Approximate values from a learned model for known or invented materials (not simulated directly).

Calculations on dicesium zinc tetraiodide (No. 62) with ML-HSE06 yield an optical permittivity ε<sub>opt</sub> of 3.26.

With ML-r2SCAN and r2SCAN+rVV10, we obtain for Sr3GeO (Pnma) an optical permittivity ε<sub>opt</sub> of 11.4.

Calculations on PtCrTaO6 (P42nm) with ML-r2SCAN+U and HSE06 yield an optical permittivity ε<sub>opt</sub> of 5.86.

With ML-HSE06, on the structure from r2SCAN+U, we obtain for Sc<sub>2</sub>FeCu<sub>4</sub>AuO<sub>8</sub> (No. 195) a high-frequency dielectric constant (HSE06) of 5.56.

Calculations on MgInPSe (No. 160) with ML-r2SCAN and r2SCAN+rVV10 yield an optical permittivity ε<sub>opt</sub> of 6.52.

Calculations on Cs2CaF4 (I4/mmm) with ML-r²SCAN yield an electronic dielectric permittivity ε<sub>el</sub> (r2SCAN meta-GGA) of 2.22.

Calculations on Hf21Ti3Mo8N48 (P-421m) with ML-HSE06 yield an optical permittivity ε<sub>opt</sub> of 9.1.

Calculations on CaScTi<sub>5</sub>AlSn<sub>6</sub>O<sub>26</sub> (No. 15) with ML-r²SCAN yield an electronic dielectric permittivity ε<sub>el</sub> (r2SCAN meta-GGA) of 4.65.

Calculations on distrontium divanadate (No. 12) with ML-r²SCAN yield an optical permittivity ε<sub>opt</sub> of 3.28.

Calculations on Ge2TeSe6 (C222) with ML-r2SCAN and r2SCAN+rVV10 yield an optical permittivity ε<sub>opt</sub> of 8.4.

With ML-r²SCAN, we obtain for pyrochlore Y<sub>2</sub>Pt<sub>2</sub>O<sub>7</sub> an optical permittivity ε<sub>opt</sub> of 6.43.

Calculations on sodium bromate (No. 198) with ML-HSE06 yield an optical permittivity ε<sub>opt</sub> of 2.58.

Calculations on BeMn<sub>3</sub>(CO<sub>3</sub>)<sub>4</sub> (No. 122) with ML-HSE06 yield an optical permittivity ε<sub>opt</sub> of 2.83.

With ML-r2SCANh, we obtain for PaPuO4 (R-3m) an optical permittivity ε<sub>opt</sub> of 5.79.

Calculations on Li<sub>6</sub>GdTi<sub>2</sub>Cu<sub>2</sub>O<sub>11</sub> (No. 44) with ML-r²SCAN yield an electronic dielectric permittivity ε<sub>el</sub> (r2SCAN meta-GGA) of 6.02.

With ML-HSE06, we obtain for C<sub>15</sub>H<sub>11</sub>BrO (No. 2) an optical permittivity ε<sub>opt</sub> of 3.15.

With ML-HSE06, we obtain for Cs2HgCd2Te3S (C2) an optical permittivity ε<sub>opt</sub> of 5.41.

With ML-HSE06, we obtain for SnBr2·2H2O (C2/m) an optical permittivity ε<sub>opt</sub> of 3.59.

Calculations on At<sub>3</sub>NaGeCl<sub>6</sub> (No. 15) with ML-HSE06 yield an optical permittivity ε<sub>opt</sub> of 3.91.

Calculations on K<sub>4</sub>MgHgMo<sub>5</sub>O<sub>19</sub> (No. 15) with ML-r²SCAN yield an optical permittivity ε<sub>opt</sub> of 3.08.

With ML-r²SCAN, we obtain for La(BF<sub>4</sub>)<sub>3</sub> (No. 176) an optical permittivity ε<sub>opt</sub> of 1.93.

With ML-r²SCAN, we obtain for B<sub>5</sub>Si<sub>4</sub>C<sub>4</sub>N<sub>5</sub> (No. 156) an electronic dielectric permittivity ε<sub>el</sub> (r2SCAN meta-GGA) of 5.76.

With ML-HSE06, we obtain for RaPt2S4 (P21/m) an optical permittivity ε<sub>opt</sub> of 7.05.

Calculations on NaTa3O8 (C2/c) with ML-HSE06 yield an optical permittivity ε<sub>opt</sub> of 4.27.